Estimated by a model fitted to DFT

ML-r2SCAN+rVV10 gives the interface between Ir(111) and Al-terminated Ti₂AlC(0001) (211 MAX type) (remark: this method has passed no lab check, and failed one on pairs that react) an ideal work of separation (W_sep) of 4.92 J m⁻². ML-r2SCAN+rVV10 predicts that a rhombohedral PdCoO₂(0001)/rhombohedral Sb(0001) junction has a separation work of 2.68 J m⁻². ML-r2SCAN+rVV10 gives Pm-3m PrCd(110) on I4mm BaSrTi2O6(100) [perovskite (110)] (remark: this method failed a lab check: work of separation) a separation work of 1.96 J m⁻². ML-r2SCAN+rVV10 gives a tetragonal PrOI(001)/cubic ZnCr₂O₄(100) junction a separation work of 0.74 J m⁻². ML-r2SCAN+rVV10 gives a trigonal Ti₂O(10-10)/cubic ErMg(100) junction a separation work of 3.06 J m⁻². ML-r2SCAN+rVV10 gives a tetragonal SrGa₄(112)/hexagonal WC(10-10) junction a separation work of 2.45 J m⁻². ML-r2SCAN+rVV10 gives R-3c InF3(10-14) on I-42m Ag2BaGeS4(100) a separation work of 0.93 J m⁻². ML-r2SCAN+rVV10 predicts that Fm-3m Pt(111) on P63/mmc Er(10-11) has a separation work of 5.32 J m⁻². ML-r2SCAN+rVV10 predicts that a cubic Fe(110)/orthorhombic Cu₂HgSiS₄(010) junction (remark: this method failed a lab check: work of separation) has a separation work of 1.97 J m⁻². ML-r2SCAN+rVV10 predicts that an orthorhombic ZrGe(010)/cubic HoTl(100) junction has a separation work of 2.7 J m⁻². ML-r2SCAN+rVV10 gives an orthorhombic Sr₃GeO(100)/cubic CuI(110) junction a separation work of 1.19 J m⁻². ML-r2SCAN+rVV10 predicts that R-3m PdCoO2(0001) on Fm-3m TaC(100) has a separation work of 3.96 J m⁻².